Surrogate-model predictions

{"formula": "o-HfO2", "sg": "Pca21", "case": "S on the O sublattice paired with the F_i defect at nearest-neighbour distance", "xc": "ML-predicted HSE06", "binding energy (positive if they attract) (S_O(+4) + F_i(-1) → S_O–F_i(+3)) [eV]": 2.02}